Estimates for ideal, clean interfaces

crystal & method & remark & work of separation [J/m²] \\
\hline
pentatungsten trisilicide (101)/pentavanadium trisilicide (101) & ML-estimated r2SCAN+rVV10 & - & 5.6 \\
PtIn$_{2}$(110)/thorium monotelluride (110) & ML-estimated r2SCAN+rVV10 & - & 1.78 \\
Co$_{2}$MnGe(100)/titanium nitride (100) & ML-estimated r2SCAN+rVV10 & - & 3.23 \\
Nb$_{3}$Te$_{4}$(10$\bar{1}$0)/tetrapalladium sulfide (110) & ML-estimated r2SCAN+rVV10 & - & 2.07 \\
magnesium indium sulfide (100)/cesium hexachloroplumbate(IV) (100) & ML-estimated r2SCAN+rVV10 & - & 0.24 \\
P63/mmc Ru(10-11) on Pm-3m Ca3SnO(110) & ML-estimated r2SCAN+rVV10 & this method failed a lab check: work of separation & 1.96 \\
ScRh$_{3}$(100)/indium monosulfide (100) & ML-estimated r2SCAN+rVV10 & this method failed a lab check: work of separation & 2.31 \\
CaTi$_{2}$O$_{4}$(001)/ruthenium monosilicide (100) & ML-estimated r2SCAN+rVV10 & this method failed a lab check: work of separation & 2.09 \\
P63/mmc TiSe(10-10) on I-42d CdSiAs2(110) & ML-estimated r2SCAN+rVV10 & this method failed a lab check: work of separation & 0.68 \\
CuAu(101)/rock salt-type barium oxide (001) stack & ML-estimated r2SCAN+rVV10 & this method failed a lab check: a work of adhesion's change between two substrates & 0.85 \\
Pbcm CaNb2O4(100) on Pbca PdSe2(001) & ML-estimated r2SCAN+rVV10 & - & 1.24 \\
aluminum(100)/zirconium trialuminide (001) & ML-estimated r2SCAN+rVV10 & - & 2.9 \\
zirconium dihydride (101)/potassium hexachloroplatinate (111) & ML-estimated r2SCAN+rVV10 & this method failed a lab check: work of separation & 1.16 \\
gold(111)/LaPd$_{3}$(111) & ML-estimated r2SCAN+rVV10 & - & 2.76 \\
platinum(111)/indium phosphide (111)B & ML-estimated r2SCAN+rVV10 & this method failed a lab check: work of separation & 2.93 \\
iridium(111)/orthorhombic perovskite-type lanthanum scandate (001) stack & ML-estimated r2SCAN+rVV10 & this method failed a lab check: a work of adhesion's change between two substrates & 1.54 \\
Im-3m Nb(110) on Cmcm SrSn(001) & ML-estimated r2SCAN+rVV10 & - & 1.84 \\
BaMoO$_{3}$(100)/PrPt$_{2}$(100) & ML-estimated r2SCAN+rVV10 & - & 2.89 \\
monoclinic molybdenum dioxide (100)/Ta$_{2}$AlC(0001) & ML-estimated r2SCAN+rVV10 & - & 3.27 \\
Pm-3m YbHg(110) on Cmcm FeAl6(100) & ML-estimated r2SCAN+rVV10 & - & 2.12 \\
Pd$_{3}$Sn(100)/cubic zinc sulfide (100) & ML-estimated r2SCAN+rVV10 & this method failed a lab check: work of separation & 1.68 \\
barium germanate (001)/cubic copper(I) iodide (110) & ML-estimated r2SCAN+rVV10 & - & 0.4 \\
ScPtSb(110)/potassium chloride (110) & ML-estimated r2SCAN+rVV10 & - & 0.78 \\
YPt$_{3}$(111)/zirconium dodecaboride (111) & ML-estimated r2SCAN+rVV10 & - & 3.96 \\